# Approximate values from a learned model (not simulated directly)

With ML-HSE06, we obtain for amorphous S26Ge13Si8Te53 (remark: a learned potential made the glass) an estimated E_gap (excl. tail states) of 1.6 eV.
Calculations on amorphous Si85Sr15 oxynitride with 5% N with ML-r2SCAN (remark: a learned potential made the glass) yield an estimated E_gap (incl. tail states) of 3.9 eV.
Calculations on glassy Si6Sb58Se19S17 with ML-HSE06 (remark: a learned potential made the glass) yield an estimated E_gap (excl. tail states) of 1.5 eV.
With ML-r2SCAN, we obtain for glassy (TeO2)0.83(Al2O3)0.17 (remark: a learned potential made the glass) an estimated E_gap (incl. tail states) of 2.5 eV.
Calculations on glassy As41Sb6Te26Se27 with ML-r2SCAN+D3 (remark: a learned potential made the glass) yield an estimated E_gap (excl. tail states) of 1.3 eV.
Calculations on glassy Ge0.74Al0.18Sc0.08O1.138N0.488 with ML-r2SCAN (remark: a learned potential made the glass) yield an estimated E_gap (incl. tail states) of 2.8 eV.
With ML-HSE06, we obtain for amorphous Si56Mg22In18Ti4 oxide (remark: a learned potential made the glass) an estimated E_gap (incl. tail states) of 4.8 eV.
With ML-HSE06, we obtain for glassy Si0.97La0.03O1.493N0.328 (remark: a learned potential made the glass) an estimated E_gap (incl. tail states) of 4.8 eV.
Calculations on glassy (SiO2)0.642(SrO)0.305(Al2O3)0.053 with ML-HSE06 (remark: a learned potential made the glass) yield an estimated E_gap (incl. tail states) of 5.4 eV.
With ML-HSE06, we obtain for amorphous As36Si15S49 (remark: a learned potential made the glass) an estimated E_gap (excl. tail states) of 2.7 eV.
Calculations on glassy (SiO2)0.758(Sc2O3)0.199(Ta2O5)0.043 with ML-r2SCAN (remark: a learned potential made the glass) yield an estimated E_gap (incl. tail states) of 4.2 eV.
Calculations on glassy Ge15As27Te14Se44 with ML-HSE06 (remark: a learned potential made the glass) yield an estimated E_gap (excl. tail states) of 1.9 eV.